Properties predicted by machine learning for real and hypothetical materials (not simulated directly).

Within ML-rev-vdW-DF2, SrLuCuSe3 (Cmcm) is found to have an estimated Eg of 1.0 eV.
The (201) facet of Ca2PtS4 (Cmmm) (from the bulk band edges) was studied in ML-r2SCAN, where its VBM depth below vacuum equals 5.2 eV.
Within ML-r²SCAN+rVV10, C22H18Br4O4 (C2/m) is found to have an estimated Eg of 2.5 eV.
tetragonal SnO2 (100) covered by fcc Cu (100), coincidence cell 2 was studied in ML-r²SCAN+rVV10 with HSE06 band edges (remark: this method failed a lab check), where its electron barrier height equals -0.2 eV.